Machine-learning estimates, not calculations

ML-predicted r2SCAN predicts that the 0 state of Ti interstitial in 4H-SiC has a long-range migration barrier of 2.93 eV. ML-predicted HSE predicts that H at an interstitial site next to vanadium at an interstitial site in diamond cubic silicon in Fd-3m (remark: shallow levels aren't counted) has a donor ionization energy (+/0) of 0.49 eV. surrogate HSE06 gives substitutional Sc on the Zr sublattice paired with a vacant Hf site in Hf0.5Zr0.5O2 in hafnia's polar orthorhombic form, with Hf and Zr in alternate (001) planes (remark: shallow levels aren't counted) a ε(-3/-5) referenced to the valence band edge of 2.15 eV. estimated HSE06 predicts that substitutional Y on the Hf site next to one P atom in place of a host Hf atom in monoclinic HfO2 in P21/c has a stabilization energy of the pair in P_Hf(-3) + Y_Hf(-1) → P_Hf–Y_Hf(-4) of -0.35 eV. estimated HSE06 gives a complex of Ca at a Si site and an extra, interstitial F atom in α-quartz SiO2 (remark: shallow levels aren't counted) a charge transition level (-1/-2) below the conduction band minimum of 4.28 eV. ML-estimated HSE06 gives Y on Sn's site next to interstitial Li in rutile SnO2 a charge-neutral pair binding energy of 2.73 eV. surrogate HSE06 gives the Ba_Zr-Hf_Zr pair in monoclinic ZrO2 (remark: shallow levels aren't counted) an energy of the +1/0 transition above the valence band top of 0.66 eV. ML-estimated r2SCAN gives interstitial Pd atoms in charge state +2 in GaAs (zinc-blende) a migration barrier of 0.65 eV. ML-estimated HSE06 gives interstitial Sb diffusion in GeO2 in P42/mnm (rutile, charge -1) an activation energy for migration of 0.88 eV. estimated HSE06 gives substitutional C on the O sublattice paired with a Cr interstitial in anatase TiO2 (remark: shallow levels aren't counted) a E(0/-1) − E_VBM of 3.43 eV. surrogate HSE06 gives hafnium on the calcium site beside gallium at a calcium site in CaF2 in Fm-3m (remark: shallow levels aren't counted) a -1/-2 level relative to the VBM of 9.12 eV. estimated HSE06 gives C on N's site next to Cl on N's site in wurtzite GaN a binding energy of the neutral pair of 3.11 eV. surrogate HSE06 gives Ga on Si's site next to In on Si's site in β-Si3N4 a charge-conserving binding energy for Ga_Si(0) + In_Si(-1) → Ga_Si–In_Si(-1) of 0.17 eV. estimated HSE06 predicts that the F_O-N_i complex in rock-salt MgO has a complex binding energy, F_O(+1) + N_i(+2) → F_O–N_i(+3) of -0.72 eV. estimated HSE06 gives a Ga atom occupying an O site next to substitutional Zn on the Ga sublattice in monoclinic Ga2O3 (remark: shallow levels aren't counted) an energy of the -1/-2 transition above the valence band top of 3.95 eV. surrogate HSE06 gives the W_In-N_i complex in bixbyite In2O3 a E_B (neutral) of 2.62 eV. surrogate HSE06 gives the As_Si-Ni_i complex in hafnon (HfSiO4) a binding energy (attraction positive) for As_Si(-3) + Ni_i(0) → As_Si–Ni_i(-3) of 1.28 eV. estimated HSE06 predicts that the C_O-V_Al complex in α-Al2O3 (remark: shallow levels aren't counted) has a E_C − ε(-4/-5) of 2.47 eV. estimated HSE06 gives niobium substituting for aluminum paired with an Y_Al substitution in wurtzite AlN in P63mc a binding energy of the pair in charge state +2 of 0.15 eV. ML-HSE06 predicts that Ge on Ga's site next to Mg on Zn's site in crystalline InGaZnO4, with Ga and Zn ordered in rows has a binding energy of the +1 complex of 0 eV. estimated HSE06 predicts that La on O's site next to interstitial C in hexagonal La2O3 has a binding energy of the +1 complex of 2.05 eV. ML-estimated HSE06 predicts that Ga substituting for Sb next to Mg in place of one Ga atom in zinc-blende GaSb (remark: shallow levels aren't counted) has a -1/-2 thermodynamic level below the CBM of 0.2 eV. ML-predicted HSE06 predicts that interstitial Be next to interstitial Ni in bixbyite Sc2O3 has a complex binding energy, Be_i(+2) + Ni_i(+2) → Be_i–Ni_i(+4) of -0.93 eV. surrogate HSE06 gives the 1NN complex of a vacancy left by a missing Ge atom with one Cu atom in an interstitial position in SiGe, ordered as zinc blende (the real alloy is random) a binding energy (positive if they attract) (v_Ge(0) + Cu_i(+1) → v_Ge–Cu_i(+1)) of 1.28 eV.